Surrogate-model predictions

1. wurtzite AlN, P_N substitution beside Hf substituting for Al: ML-HSE06 (remark: shallow levels aren't counted) transition level below conduction band (+4/+3) 5.59 eV
2. monoclinic ZrO2 (space group P21/c), As on Zr's site next to Lu on Zr's site: estimated HSE06 (remark: shallow levels aren't counted) transition level below conduction band (0/-2) 1.85 eV